Calculated results with some random noise added

## hexagonal La2O3, one Ge atom in place of a host La atom and the Zr-on-La substitution on neighbouring sites
approximate HSE06 results
complex binding energy, Ge_La(+1) + Zr_La(+1) → Ge_La–Zr_La(+2): 0.2 eV

## monoclinic ZrO2, complex of nitrogen replacing an oxygen atom and a vacancy on the oxygen site
approximate HSE06 results
neutral complex dissociation energy: 2.83 eV

## molybdenite (MoS2) (P63/mmc), nearest-neighbor pair of a vacant sulfur site and substitutional fluorine on the sulfur sublattice
approximate HSE06 results
binding energy for F_S(0) + v_S(0) → F_S–v_S(0): -0.15 eV

## bixbyite In2O3, Al on In's site next to Mo on In's site
approximate HSE06 results
binding energy (positive if they attract) (Al_In(0) + Mo_In(+3) → Al_In–Mo_In(+3)): 0.17 eV

## 4H-SiC (P63mc), extra C atom between lattice sites and an interstitial F atom on neighbouring sites
approximate HSE06 results
remark: the host may rearrange around C_i–F_i(0)
E_B (neutral): 3.52 eV

## monoclinic HfO2, Ca on Hf's site next to In on Hf's site
approximate HSE06 results
association energy for Ca_Hf(-2) + In_Hf(-1) → Ca_Hf–In_Hf(-3): 0.14 eV

## rhombohedral LaAlO3, O vacancy directly beside N at a site normally held by O
approximate HSE06 results
binding energy (positive if they attract) (N_O(-1) + v_O(0) → N_O–v_O(-1)): 0.28 eV

## 2H-WSe2 (P63/mmc), Mo on W's site next to P on Se's site
approximate HSE06 results
binding energy of the neutral pair: -0.25 eV

## zinc-blende ZnSe (F-43m), interstitial H atom in the first coordination shell of Cl at a site normally held by Se
approximate HSE06 results
remark: Cl_Se–H_i(+2) is lower with its parts further apart
equilibrium binding energy at the valence band's top: -0.2 eV

## cubic InP (F-43m), Cd substituting for In paired with a H atom at an interstitial site
approximate HSE06 results
binding energy (positive if they attract) (between neutral defects): 2.22 eV

## beta-Si3N4, C at a site normally held by Si and Mg substituting for Si side by side
approximate HSE06 results
remark: some electrons of C_Si–Mg_Si(-4) may be the host's own; C_Si–Mg_Si(-4) may not be converged
binding energy of the complex formed via C_Si(-2) + Mg_Si(-2) → C_Si–Mg_Si(-4): -0.65 eV

## cubic diamond (C), extra, interstitial H atom beside Ge in place of one C atom
approximate HSE06 results
remark: Ge_C–H_i(0) is lower with its parts further apart
binding energy at E_F = mid-gap: -0.25 eV